Machine-learning estimates, not calculations

formula & functional & remark & result \\
\hline
Er(0001) [P6$_3$/mmc] deposited on RuSb$_2$(010) [Pnnm] & ML-r²SCAN+rVV10 & this method failed a lab check: work of separation & separation work 2.83 J/m^2 \\
Cd(0001) bonded to Si$_3$N$_4$(10$\bar{1}$0) (α-silicon nitride type) & ML-r²SCAN+rVV10 & this method failed its lab check & ideal work of separation (W$_{sep}$) 1.13 J/m^2 \\
BaAgSb(10$\bar{1}$0) [P6$_3$/mmc] deposited on Sb$_2$Se$_3$(100) [Pnma] & ML-r²SCAN+rVV10 & - & separation work 0.69 J/m^2 \\
VB(001) [Cmcm] deposited on VB$_2$(10$\bar{1}$2) [P6/mmm] & ML-r²SCAN+rVV10 & - & separation work 4.38 J/m^2 \\
P4/mmm MnIr(110) on P6/mmm YbSi2(10-11) & ML-r²SCAN+rVV10 & - & separation work 3.79 J/m^2 \\
P63/mmc Mo2GaC(10-10) on P63/mmc Ti2AlN(10-10) & ML-r²SCAN+rVV10 & - & separation work 4.15 J/m^2 \\
Sr(001) bonded to fluorite-type ThO$_2$(110) & ML-r²SCAN+rVV10 & this method failed a lab check: a work of adhesion's change between two substrates & ideal work of separation (W$_{sep}$) 0.92 J/m^2 \\
Ca$_4$Sb$_2$O(001) [I4/mmm] deposited on RuTe$_2$(100) [Pa$\bar{3}$] & ML-r²SCAN+rVV10 & - & separation work 0.62 J/m^2 \\
GaGeTe(0001) [R$\bar{3}$m] deposited on LiRhO$_2$(0001) [R$\bar{3}$m] & ML-r²SCAN+rVV10 & - & separation work 0.34 J/m^2 \\
Fd-3m TiW(100) [bcc (100)] on P-3m1 PtS2(0001) & ML-r²SCAN+rVV10 & this method failed a lab check: work of separation & separation work 3.74 J/m^2 \\
TiAl(101) bonded to fluorite-type CoSi$_2$(110) & ML-r²SCAN+rVV10 & this method has passed no lab check, and failed one on pairs that react & ideal work of separation (W$_{sep}$) 3.57 J/m^2 \\
P4/mmm MnAl(201) on P21/c PrCuS2(001) & ML-r²SCAN+rVV10 & this method failed a lab check: work of separation & separation work 1.71 J/m^2 \\
KLaTe$_2$(10$\bar{1}$4) [R$\bar{3}$m] deposited on SiO$_2$(10$\bar{1}$1) [P3$_2$21] & ML-r²SCAN+rVV10 & - & separation work 1.29 J/m^2 \\
Sc$_2$C(01$\bar{1}$1) [P$\bar{3}$m1] deposited on FeAl$_6$(100) [Cmcm] & ML-r²SCAN+rVV10 & - & separation work 2.41 J/m^2 \\
Pt$_3$Sn(111) bonded to aluminium diboride-type MgB$_2$(10$\bar{1}$1) & ML-r²SCAN+rVV10 & this method has passed no lab check, and failed one on pairs that react & ideal work of separation (W$_{sep}$) 2.88 J/m^2 \\
Pnma Sr2Ge(001) on P21/c Sr2B2O5(001) & ML-r²SCAN+rVV10 & - & separation work 0.94 J/m^2 \\
Pt$_6$Si$_5$(001) [P2$_1$/m] deposited on TmIn$_3$(110) [Pm$\bar{3}$m] & ML-r²SCAN+rVV10 & - & separation work 2.69 J/m^2 \\
Mo$_2$N(001) [I4$_1$/amd] deposited on FeGa$_3$(001) [P4$_2$/mnm] & ML-r²SCAN+rVV10 & this method failed a lab check: work of separation & separation work 3 J/m^2 \\
NbSb$_2$(10$\bar{1}$) [C2/m] deposited on Ag(100) [Fm$\bar{3}$m] & ML-r²SCAN+rVV10 & - & separation work 1.38 J/m^2 \\
Al(110) [Fm$\bar{3}$m] deposited on Ba$_2$MgWO$_6$(110) [Fm$\bar{3}$m] & ML-r²SCAN+rVV10 & this method failed a lab check: work of separation & separation work 1.64 J/m^2 \\
Al$_3$Sc(111) bonded to molybdite-type MoO$_3$(100) & ML-r²SCAN+rVV10 & this method failed a lab check: a work of adhesion's change between two substrates & ideal work of separation (W$_{sep}$) 2.67 J/m^2 \\
Pb(111) on W-ended W2B(001) (CuAl2 structure) & ML-r²SCAN+rVV10 & this method has passed no lab check, and failed one on pairs that react & ideal work of separation (W$_{sep}$) 2.57 J/m^2 \\
PdSb$_2$(111) [Pa$\bar{3}$] deposited on Zr$_3$Al$_3$C$_5$(0001) [P6$_3$/mmc] & ML-r²SCAN+rVV10 & - & separation work 2.6 J/m^2 \\
Cr$_3$C$_2$(100) [Pnma] deposited on YPt$_3$(110) [Pm$\bar{3}$m] & ML-r²SCAN+rVV10 & - & separation work 4.48 J/m^2 \\
Cr$_2$AlC(0001) [P6$_3$/mmc] deposited on OsP$_2$(010) [Pnnm] & ML-r²SCAN+rVV10 & this method failed a lab check: work of separation & separation work 5.12 J/m^2 \\
AgInO$_2$(01$\bar{1}$2) [R$\bar{3}$m] deposited on CaTe(100) [Fm$\bar{3}$m] & ML-r²SCAN+rVV10 & - & separation work 0.9 J/m^2 \\
Cr$_5$B$_3$(001) [I4/mcm] deposited on Al(100) [Fm$\bar{3}$m] & ML-r²SCAN+rVV10 & - & separation work 5.03 J/m^2 \\
Ag$_2$F(10$\bar{1}$0) [P$\bar{3}$m1] deposited on LaRh(010) [Cmcm] & ML-r²SCAN+rVV10 & - & separation work 2.52 J/m^2 \\
Co$_2$Si(101) [Pnma] deposited on Y$_5$Ge$_3$(0001) [P6$_3$/mcm] & ML-r²SCAN+rVV10 & - & separation work 3.15 J/m^2 \\
Fm-3m LaTe(100) on Fd-3m Y2Ti2O7(100) & ML-r²SCAN+rVV10 & this method failed a lab check: work of separation & separation work 1.2 J/m^2 \\
LaNi$_2$(110) [Fd$\bar{3}$m] deposited on Sr$_2$SnS$_4$(100) [Ama2] & ML-r²SCAN+rVV10 & this method failed a lab check: work of separation & separation work 2.06 J/m^2 \\
HfRu(110) [Pm$\bar{3}$m] deposited on TaB(001) [Cmcm] & ML-r²SCAN+rVV10 & - & separation work 5.13 J/m^2 \\